Machine-learning estimates, not calculations

crystal & system & theory & remark & result \\
\hline
monoclinic ZrO2 & complex of Ga substituting for Zr and a vacant Zr site & ML-predicted HSE06 & shallow levels aren't counted & -3/-5 charge-state transition energy above the VBM 2.34 eV \\
θ-Al2O3 & hafnium replacing an aluminum atom paired with strontium substituting for aluminum & ML-predicted HSE06 & shallow levels aren't counted & position of the +2/+1 level above the VBM 0.34 eV \\